Machine-learning estimates, not calculations

We ran surrogate r2SCAN+rVV10 on orthorhombic YGe₃ (001) grown on orthorhombic Sr₂PdO₃ (001) (remark: this method failed a lab check: work of separation) and found that its work of interfacial separation is 0.97 J/m2.

When Ba(110) on Ta-ended Ta2AlC(0001) (211 MAX structure) is calculated with surrogate r2SCAN+rVV10 (remark: this method has passed no lab check, and failed one on pairs that react), the work of separation (WoS) is 1.93 J/m2.

We ran surrogate r2SCAN+rVV10 on hexagonal YSi₂ (112̄0) grown on cubic HoRh (100) and found that its work of interfacial separation is 3.8 J/m2.

We ran surrogate r2SCAN+rVV10 on rhombohedral Ni₃Se₂ (101̄1) grown on orthorhombic PbO (100) (remark: this method failed a lab check: work of separation) and found that its work of interfacial separation is 0.34 J/m2.

When cubic ZrW₂ (110) grown on cubic Ca₂Nb₂O₇ (110) is calculated with surrogate r2SCAN+rVV10 (remark: this method failed a lab check: work of separation), the work of interfacial separation is 1.99 J/m2.

We ran surrogate r2SCAN+rVV10 on R32 Ni3S2(10-11) on Pm-3m TiRu(110) and found that its work of interfacial separation is 3.02 J/m2.

We ran surrogate r2SCAN+rVV10 on orthorhombic AlGaN₂ (110) [wurtzite (10-10)] grown on rhombohedral RbSmS₂ (101̄1) and found that its work of interfacial separation is 0.81 J/m2.

When cubic PbSe (110) grown on tetragonal Sr₄P₂O (110) is calculated with surrogate r2SCAN+rVV10, the work of interfacial separation is 0.81 J/m2.

When hexagonal Na₃As (0001) grown on rhombohedral InF₃ (0001) is calculated with surrogate r2SCAN+rVV10, the work of interfacial separation is 1.45 J/m2.

We ran surrogate r2SCAN+rVV10 on Immm V3B4(001) on R-3m CuRhO2(10-14) (remark: this method failed a lab check: work of separation) and found that its work of interfacial separation is 4.52 J/m2.

We ran surrogate r2SCAN+rVV10 on tetragonal ZnSiAs₂ (110) grown on monoclinic Zn₂V₂O₇ (021) and found that its work of interfacial separation is 0.88 J/m2.

We ran surrogate r2SCAN+rVV10 on cubic HfRu (100) grown on orthorhombic Ca₃AsN (100) (remark: this method failed a lab check: work of separation) and found that its work of interfacial separation is 1.78 J/m2.

When tetragonal CuAu (101) grown on orthorhombic AgCu₂PS₄ (010) is calculated with surrogate r2SCAN+rVV10 (remark: this method failed a lab check: work of separation), the work of interfacial separation is 1.01 J/m2.

We ran surrogate r2SCAN+rVV10 on cubic SiC₂N₄ (100) grown on cubic LuN (100) and found that its work of interfacial separation is 0.97 J/m2.

We ran surrogate r2SCAN+rVV10 on Fd-3m LaPt2(111) on P21/c Pd7Se2(100) and found that its work of interfacial separation is 3.56 J/m2.

When orthorhombic Ru₄Si₃ (001) grown on cubic PbTiO₃ (100) is calculated with surrogate r2SCAN+rVV10 (remark: this method failed a lab check: work of separation), the work of interfacial separation is 1.76 J/m2.